Provenance: each value below was estimated by a machine-learned model emulating the named method, and none was calculated or measured. Some random noise has been added.

The binding energy (positive if they attract) (between neutral defects) that ML-estimated HSE06 assigns to the Li-O pair (Li_Si–O_N) in beta-silicon nitride is 6.2 eV.
If ML-estimated HSE06 is used for Hf in an interstitial position adjacent to Mn in an interstitial position in 2H-WSe₂, the resulting E_bind (> 0 is attractive) for neutral pair from neutral constituents is about 1.18 eV.
Estimated E_bind for neutral defects (positive means attraction) for the Ba_Hf-Li_Zr associate in monoclinic hafnium zirconate (Pc, an ordered alloy) (ML-estimated HSE06): 0.69 eV.
The ML-estimated HSE06 number for the binding energy (positive if bound) for neutral pair from neutral constituents of C on the O site next to Al on the Sc site in cubic Sc₂O₃ (Ia-3) is 0.0 eV.
With ML-estimated HSE06, the pair binding energy for neutral pair from neutral constituents (positive if bound) for the nickel–nickel complex (Ni_Si–Niᵢ) in Si₂N₂O (Cmc2₁, No. 36) is about 5.74 eV.
The entry for a F–Bi defect pair (F_{O}–Bi_{O}) in zircon-type ZrSiO4 records the ML-estimated HSE06 Eb for neutral pair from neutral constituents (positive if bound) as 2.7 eV.
Based on ML-estimated HSE06, the pair binding energy for one nickel atom adsorbed on the sheet and an adsorbed zirconium atom on neighbouring sites in ML MoSe2 (remark: all defects neutral) is estimated at about 2.3 eV.
The entry for a pair made of Sn-site Bi and O-site N in rutile stannic oxide records the ML-estimated HSE06 binding energy (positive if they attract) (between neutral defects) as about 2.3 eV.
